Estimated by a model fitted to DFT

According to ML-estimated HSE06 hybrid DFT, Ba on Hf's site next to interstitial N in monoclinic HfO2 (P21/c) (remark: shallow levels aren't counted) has a (0/-1) acceptor level above the valence band of 2.4 eV.

According to ML-predicted HSE06 hybrid DFT, a Cl-on-Si substitution adjacent to a F-on-C substitution in 4H-SiC has an association energy for Cl_Si⁻¹ + F_C⁺¹ ⇌ (Cl_Si–F_C)⁰ (isolated defects minus complex) of 3.51 eV.

According to ML-estimated HSE06 hybrid DFT, vacancy-assisted diffusion of substitutional Cd on Si sites in Si (-4 charge state) has a migration barrier of 2.1 eV.

According to estimated HSE06 hybrid DFT, a C-on-O substitution adjacent to a Li-on-Al substitution in alpha-Al2O3 (#167) has an association energy for C_O⁺⁴ + Li_Al⁰ ⇌ (C_O–Li_Al)⁺⁴ (isolated defects minus complex) of 5.61 eV.

According to ML-predicted HSE06 hybrid DFT, a Ge-on-Mo substitution adjacent to a Se-on-S substitution in molybdenite (MoS2) (#194) (remark: shallow levels aren't counted) has a (0/-1) acceptor level above the valence band of 0.26 eV.

According to surrogate HSE06 hybrid DFT, a Lu-on-Al substitution adjacent to a Se-on-N substitution in AlN has an association energy for Lu_Al⁰ + Se_N⁺³ ⇌ (Lu_Al–Se_N)⁺³ (isolated defects minus complex) of 0.67 eV.

At the ML-estimated HSE06 hybrid DFT level, an Al-on-Zr substitution adjacent to a Se-on-O substitution in monoclinic ZrO2 (#14) shows an association energy for Al_Zr⁻¹ + Se_O⁺⁴ ⇌ (Al_Zr–Se_O)⁺³ (isolated defects minus complex) of 2.91 eV.

According to estimated HSE06 hybrid DFT, a W-on-B substitution adjacent to the Cr interstitial in h-BN (remark: shallow levels aren't counted) has a (0/-1) acceptor level above the valence band of 4.81 eV.

According to ML-predicted HSE06 hybrid DFT, a C-on-N substitution adjacent to the Cu interstitial in GaN (remark: shallow levels aren't counted) has a (+1/0) donor level below the conduction band of 2.16 eV.

According to ML-predicted r2SCAN meta-GGA, Ag migration by the interstitial mechanism in C (Fd-3m) (diamond-cubic, charge 0) has a migration barrier of 1.92 eV.

According to ML-predicted HSE06 hybrid DFT, a F-on-As substitution adjacent to a Ga self-interstitial in GaAs has an association energy for F_As⁰ + Ga_i⁺¹ ⇌ (F_As–Ga_i)⁺¹ (isolated defects minus complex) of 2.24 eV.

At the surrogate HSE06 hybrid DFT level, Br on O's site next to C on Si's site in α-quartz SiO2 (P3221) shows an association energy for Br_O⁺¹ + C_Si⁰ ⇌ (Br_O–C_Si)⁺¹ (isolated defects minus complex) of 1.42 eV.

At the estimated HSE06 hybrid DFT level, a Fe-on-Zn substitution adjacent to a P-on-Zn substitution in ZnO shows an association energy for Fe_Zn⁺¹ + P_Zn⁺³ ⇌ (Fe_Zn–P_Zn)⁺⁴ (isolated defects minus complex) of -1.13 eV.

At the surrogate HSE06 hybrid DFT level, a N-on-As substitution adjacent to a P-on-B substitution in cubic BAs (#216) shows an association energy for N_As⁰ + P_B⁺¹ ⇌ (N_As–P_B)⁺¹ (isolated defects minus complex) of 1.44 eV.

At the estimated r2SCAN meta-GGA level, vacancy-assisted diffusion of substitutional Ge on Sn sites in rutile SnO2 (#136) (-4 charge state) shows a migration barrier of 2.35 eV.